## C12H14BiCl2N2 in P2_1/c, no. 14
ML-r²SCAN+rVV10 shifted to the HSE06 gap results
threshold energy for direct absorption of 1 per micrometer: 3.89 eV

## Ti3Ir in Pm-3m, no. 221
ML-r2SCAN results
Pugh ratio (K/G): 3.28

## AuAgPb in I4/mmm, no. 139
ML-r2SCAN results
interconnect figure of merit ρλ: 13.2 ×10⁻¹⁶ Ω m²

## Na4P2O6 in C2/m, no. 12, T = 300 K
ML-r2SCAN results
tunnelling contribution as a percentage of thermal conductivity: 15.5

## C15H15Cl2Cu2N3O3 in P-1, no. 2
ML-r²SCAN+rVV10 results
estimated V(dE_g/dV): 0.25 eV

## Fe8Ac15CrO32 in R-3m, no. 166
ML-HSE06 results
magnetisation μ0M: 0.043 T

## KNaNdAsO5 in P4/nmm, no. 129
ML-r2SCAN results
linear birefringence: 0.023

## V6NiP in Pm-3, no. 200
ML-r2SCAN results
absolute spin polarisation at the Fermi level: 18.3 %